compound & theory & remark & Young's modulus of elasticity [GPa] \\
\hline
amorphous Hf0.56Te0.27Mg0.17O1.83 & ML-r2SCAN+rVV10 & a learned potential made the glass & 102 \\